Approximate values from a learned model for known or invented materials (not simulated directly)

[ML-DFT-r2SCAN] SrZnMnSe3 in Cmcm, #63: cohesive energy Ec including the spin-orbit interaction = 3.62 eV per atom
[ML-DFT-r2SCAN] Sc3Co2Cu in P4/mmm: cohesive energy Ec including the spin-orbit interaction = 4.50 eV per atom
[ML-DFT-r2SCAN] Sr2Pd4InSn in P-3m1, #164: cohesive energy Ec including the spin-orbit interaction = 3.85 eV per atom
[ML-DFT-r2SCAN] HfPt2P2 in I4/mmm, #139: cohesive energy Ec including the spin-orbit interaction = 5.36 eV per atom
[ML-DFT-r2SCAN] BaCaPt8B2 in P6/mmm, #191: cohesive energy Ec including the spin-orbit interaction = 5.48 eV per atom
[ML-DFT-r2SCAN] SrPtMn2 in Cmcm, #63: cohesive energy Ec including the spin-orbit interaction = 3.84 eV per atom
[ML-DFT-r2SCAN] YPtNi4 in Cmcm, #63: cohesive energy Ec including the spin-orbit interaction = 4.96 eV per atom
[ML-r2SCAN+rVV10] Se4As3 in I-43d, #220: cohesive energy Ec including the spin-orbit interaction = 2.78 eV per atom
[ML-DFT-r2SCAN] Y2Mg3Sc3Zn2Pt5 in Imma: cohesive energy Ec including the spin-orbit interaction = 4.52 eV per atom
[ML-DFT-r2SCAN] La8Sb3TeAs3S in Pmm2, #25: cohesive energy Ec including the spin-orbit interaction = 5.07 eV per atom
[ML-DFT-r2SCAN] HfTi3Mn4 in P4/mmm: cohesive energy Ec including the spin-orbit interaction = 4.19 eV per atom
[ML-DFT-r2SCAN] Sr2ZnGa7AgIr in R3m, #160: cohesive energy Ec including the spin-orbit interaction = 3.17 eV per atom
[ML-DFT-r2SCAN] SrNbCdReO8 in C2, #5: cohesive energy Ec including the spin-orbit interaction = 5.60 eV per atom
[ML-r2SCAN+rVV10] GdYbI4 in C2/c, #15: cohesive energy Ec including the spin-orbit interaction = 3.43 eV per atom
[ML-DFT-r2SCAN] Sc5NiAg4 in P4/mmm, #123: cohesive energy Ec including the spin-orbit interaction = 3.96 eV per atom
[ML-r2SCAN+rVV10] Li3Y7Bi5Sb3 in P-3m1, #164: cohesive energy Ec including the spin-orbit interaction = 4.09 eV per atom